1. HgMgSe (62.5% Hg)/GaSb interface grown on GaSb(001): ML-HSE06+SOC estimated bandgap of Hg0.625Mg0.375Se 0.9 eV
2. InAlP (31.25% In)/In0.1875Al0.625Ga0.1875P interface grown on AlP(001): ML-HSE06+SOC estimated bandgap of In0.3125Al0.6875P 2.0 eV
3. HgS/ZnMgTe (31.25% Zn) interface grown on CdTe(001): ML-HSE06+SOC estimated bandgap of HgS 0.19 eV
4. AlGaAs (56.25% Al)/MgSe interface grown on GaSb(001): ML-HSE06+SOC estimated bandgap of Al0.5625Ga0.4375As 0.9 eV
5. ZnSSe (87.5% Se)/SiGe (40.625% Ge) interface grown on GaAs(001): ML-HSE06+SOC estimated bandgap of ZnS0.125Se0.875 2.3 eV
6. Al0.625Ga0.375N/Cd0.25Zn0.75O on ZnO(0001): ML-HSE06+SOC estimated bandgap of Al0.625Ga0.375N 3.8 eV
7. InGaSb (18.75% In)/MgSe interface grown on InAs(001): ML-HSE06+SOC estimated bandgap of In0.1875Ga0.8125Sb 0.45 eV
8. Zn0.6875Cd0.3125S0.3125Se0.6875/AlGaAs (56.25% Al) interface grown on GaAs(001): ML-HSE06+SOC estimated bandgap of Zn0.6875Cd0.3125S0.3125Se0.6875 2.1 eV
9. GaAsSb (50% Sb)/InAlSb (6.25% In) interface grown on InP(001): ML-HSE06+SOC estimated bandgap of GaAs0.5Sb0.5 0.7 eV
10. Hg0.6875Zn0.1875Cd0.125Te/Hg0.125Zn0.375Mg0.5S0.125Te0.875 interface grown on CdTe(001): ML-HSE06+SOC estimated bandgap of Hg0.6875Zn0.1875Cd0.125Te 0.18 eV
11. SiGe (87.5% Ge)/Hg0.25Zn0.5Cd0.25S interface grown on Ge(110): ML-HSE06+SOC estimated bandgap of Si0.125Ge0.875 0.8 eV
12. AlGaSb (18.75% Al)/InAs interface grown on GaSb(001): ML-HSE06+SOC estimated bandgap of Al0.1875Ga0.8125Sb 0.8 eV
13. In0.4375Al0.125Ga0.4375P/In0.5Al0.375Ga0.125P on GaAs0.9375P0.0625(001): ML-HSE06+SOC estimated bandgap of In0.4375Al0.125Ga0.4375P 2.1 eV
14. InAlP (56.25% In)/In0.3125Ga0.6875As0.8125P0.1875 interface grown on GaAs(001): ML-HSE06+SOC estimated bandgap of In0.5625Al0.4375P 2.2 eV
15. In0.0625Al0.875Ga0.0625N/AlGaN (87.5% Al) interface grown on Al0.625Ga0.375N(0001): ML-HSE06+SOC estimated bandgap of In0.0625Al0.875Ga0.0625N 4.9 eV
16. InGaAs (12.5% In)/In0.125Al0.1875Ga0.6875As0.75Sb0.25 interface grown on In0.6875Ga0.3125As(001): ML-HSE06+SOC estimated bandgap of In0.125Ga0.875As 0.46 eV
17. In0.6875Ga0.3125As0.8125P0.1875/In0.0625Al0.9375As0.5625Sb0.4375 interface grown on InP(001): ML-HSE06+SOC estimated bandgap of In0.6875Ga0.3125As0.8125P0.1875 0.7 eV
18. CdSe/AlGaSb (25% Al) interface grown on InP(001): ML-HSE06+SOC estimated bandgap of CdSe 1.3 eV
19. ZnSTe (68.75% Te)/Hg0.0625Zn0.9375S0.5625Te0.4375 interface grown on InP(110): ML-HSE06+SOC estimated bandgap of ZnS0.3125Te0.6875 1.7 eV
20. In0.3125Ga0.6875As0.875P0.125/GaPSb (62.5% Sb) interface grown on InAs(001): ML-HSE06+SOC estimated bandgap of In0.3125Ga0.6875As0.875P0.125 0.30 eV
21. In0.625Al0.0625Ga0.3125As/In0.5625Al0.4375As0.9375P0.0625 interface grown on GaAs(001): ML-HSE06+SOC estimated bandgap of In0.625Al0.0625Ga0.3125As 0.7 eV
22. GeSn (12.5% Sn)/ZnSTe (43.75% Te) interface grown on Zn0.8125Cd0.1875Se(001): ML-HSE06+SOC estimated bandgap of Ge0.875Sn0.125 0.30 eV
23. InGaAs (56.25% In)/Al0.5625Ga0.4375As0.375Sb0.625 interface grown on In0.6875Ga0.3125P(001): ML-HSE06+SOC estimated bandgap of In0.5625Ga0.4375As 0.7 eV
24. In0.6875Al0.3125As/CdSe0.5Te0.5 on MgSe0.375Te0.625(001): ML-HSE06+SOC estimated bandgap of In0.6875Al0.3125As 0.49 eV